Surrogate-model predictions

Q: What does ML-r2SCAN+rVV10 give for RbAu (110) covered by ScAlO3 (100)?
A: The work per unit area to separate the interface into two free surfaces is 0.89 J/m2.